crystal, symmetry, case, method, remark, result
ordered Au3Ga0.5Al0.5, I4/mmm, -, ML-r2SCAN, -, volume-specific absorption cross-section σ_abs/V of a small sphere in H₂O (700–1350 nm) 2.69 μm²/μm³
Sr2CdS3, Pnma, -, ML-r2SCAN+rVV10 and r2SCAN, -, intensity of the strongest IR band 402 km/mol
LiSr2O2F, Cmc2_1, -, ML-r2SCAN, -, theoretical density 4.22 g/cc
TlMnAlF6, P-31c, -, ML-r2SCAN+U, -, valence-band separation Ev1 − Ev2 within the VBM spin channel 0.009 eV
Hg3SbSe4I, P6_3mc, -, ML-r2SCAN+rVV10, -, predicted derivative of the smallest direct gap with respect to ln V 0.10 eV
CuZn (110) coating on BaO (001), -, -, ML-r2SCAN+rVV10, this method failed a lab check, contact angle θ 121 degrees
Ni3Pt4Ga2, C2/m, -, ML-r2SCAN, -, maximum plasma energy ħω_p 4.63 eV
Ca3Rh4In, P4/mmm, -, ML-r2SCAN, -, energy of the lowest plasmon mode 11.1 eV
Fe3Co3O8, R3m, -, ML-r2SCAN, -, electronic density of states at the Fermi level N(EF) 0.215 per eV per atom
BaAuP, Cmce, -, ML-r2SCAN, -, volume-specific absorption cross-section σ_abs/V of a small sphere in H₂O (700–1350 nm) 2.78 μm²/μm³
Sr3Pd4Sn4, I-43m, -, ML-r2SCAN, -, absorptive part ε2 of the interband dielectric function averaged from 800 to 2500 nm 28.5
wurtz-stannite Ag2CdSiS4, -, "cadmium-on-silicon antisite defect, growth conditions most conducive to defect formation", ML-r2SCAN with HSE06 band edges, further charges may be stable, formation energy E_f of the defect with charge +2 for a Fermi level at the top of the valence band 2.12 eV